# A fitted model's guesses (not calculations)

Within ML-r²SCAN+rVV10, non-crystalline SiGeBOx (Si:Ge:B = 63:30:7) (remark: a learned potential made the glass) is found to have a formation energy E_f of -2.56 eV/atom.
Within ML-r²SCAN with HSE06 band edges, a Ge_P center in beryllium phosphide (BeP2) (space group C2/c, No. 15) (growth conditions giving the lowest defect formation energy) (remark: further charges may be stable) is found to have a defect formation energy at mid-gap of 1.20 eV.
The (311) surface of Si4Pd2O (space group Fd-3m) was studied in ML-PBEsol, where its surface energy equals 0.86 J m⁻².
Within ML-r²SCAN+rVV10, NaInSe2 (space group I41/amd) (at 300 K) is found to have a κ_lat without phonon-isotope scattering of 1.77 W/(m K).
A (102) slab of Ag-Au-Al compound AgAu6Al (space group P4/mmm, No. 123) was studied in ML-r2SCAN, where its E_vac − E_F equals 4.89 eV.
Within ML-r2SCAN, a (113) slab of ordered TaIn0.2Al0.8 (space group P4/mmm, No. 123) is found to have a surface energy of 2.01 J m⁻².
Within ML-r2SCAN, lanthanum zirconium oxide (La2ZrO5) (space group Pnma, No. 62) is found to have a hole effective mass m_p* of 3.4 m_0.
Within ML-r2SCAN, a (10-2) slab of bismuth titanium oxide (Bi4Ti3O12) (space group Pc, No. 7) is found to have a surface energy of 0.87 J m⁻².